Estimates from a network trained on simulations for possibly hypothetical materials (not first-principles results)

crystal; space group; theory; remark; result
Ba3MgZnSi6Sn; Cm; ML-HSE06; -; estimated band-gap energy 0.19 eV
In0.3125Al0.6875As0.3125P0.6875/AlAs, coherently strained to (001)-oriented In0.125Ga0.875As; -; ML-HSE06 with spin–orbit coupling; this method failed a lab check; valence band offset (first layer relative to the second layer) -0.09 eV